Every entry in this file is a machine-learned estimate of what the listed functional would return, not a calculated or measured result. Some random noise has been added.

Next is the vanadium interstitial paired with one S atom in an interstitial position at nearest-neighbour distance in GaSb (F-43m), where ML-HSE06 puts the complex binding energy (sum of the two neutral formation energies minus that of the neutral pair) at about 1.09 eV.
Within ML-HSE06, the pairing energy (isolated neutral defects minus neutral pair, positive if bound) for the first-neighbour pair formed by one Au atom adsorbed on the sheet and Ga substituting for W in monolayer WSe2 comes to about 1.3 eV.
The ML-HSE06 data give the defect-pair binding energy for a single Li interstitial as a nearest neighbour of the vanadium interstitial in litharge-type SnO (remark: all defects neutral) as 0.8 eV.
Note that the ML-HSE06 neutral complex binding energy for S occupying one O site paired with the N_i defect at nearest-neighbour distance in HfSiO4 is about 0.05 eV.
[ML-HSE06] The defect-defect binding energy for Sn at a site normally held by W directly beside Zn at an interstitial site in bulk 2H-WS2 (remark: all defects neutral) is 1.5 eV.
Q: What is the ML-HSE06 association energy (energy released on pairing, with all species neutral) for the Cu_i defect immediately neighbouring the Ta_Si substitutional defect in zircon, ZrSiO4? A: 0.10 eV.
The pair binding energy that ML-HSE06 assigns to a single Pd atom replacing Y and interstitial Nb in adjacent positions in the Y2O3 lattice (remark: all defects neutral) is 5.73 eV.
Result for one W atom in an interstitial position adjacent to one H atom in place of a host O atom in litharge-type SnO (remark: all defects neutral), ML-HSE06 level, binding energy: about 0.7 eV.
